Estimated by a model fitted to DFT

compound; space group; system; method; result
β-Ga2O3; C2/m, monoclinic; Nb on the Ga site next to Ca on the Ga site (Nb_Ga–Ca_Ga); surrogate HSE06; binding energy (positive if they attract) (between neutral defects) 3.37 eV
alpha-Al2O3; R-3c; F on O's site next to interstitial Cl; ML-predicted HSE06; binding energy (positive if they attract) (F_O(+1) + Cl_i(-1) → F_O–Cl_i(0)) 1.29 eV
4H-SiC; P6_3mc, hexagonal; Mn interstitial next to Pt on the Si site (Mn_i–Pt_Si); ML-estimated HSE06; binding energy (positive if they attract) (Pt_Si(0) + Mn_i(+1) → Pt_Si–Mn_i(+1)) 2.03 eV
monoclinic HfO2; P2_1/c, monoclinic; Co interstitial next to C on the Hf site (Co_i–C_Hf); ML-HSE06; binding energy (positive if they attract) (Fermi level at the host's own trapped hole's level) 0.69 eV
β-Si3N4; -; N vacancy next to La on the Si site (V_N–La_Si); surrogate HSE06; binding energy (positive if they attract) (La_Si(-1) + v_N(0) → La_Si–v_N(-1)) 2.74 eV
α-quartz SiO2; -; Y on the Si site next to As on the Si site (Y_Si–As_Si); ML-HSE06; binding energy (positive if they attract) (As_Si(+1) + Y_Si(0) → As_Si–Y_Si(+1)) 0.75 eV
wurtzite GaN; P6_3mc, hexagonal; Mn on the Ga site next to Ge on the Ga site (Mn_Ga–Ge_Ga); ML-HSE06; binding energy (positive if they attract) (Fermi level at the valence band's top) -0.79 eV
monoclinic ZrO2; P2_1/c, monoclinic; Se on the O site next to Al on the Zr site (Se_O–Al_Zr); surrogate HSE06; binding energy (positive if they attract) (Al_Zr(-1) + Se_O(0) → Al_Zr–Se_O(-1)) 1.18 eV
wurtzite AlN; -; B on the Al site next to As on the N site (B_Al–As_N); ML-predicted HSE06; binding energy (positive if they attract) (As_N(+2) + B_Al(+1) → As_N–B_Al(+3)) 2.03 eV
h-BN; -; Co interstitial next to Li on the B site (Co_i–Li_B); surrogate HSE06; binding energy (positive if they attract) (Fermi level at mid-gap) 3.54 eV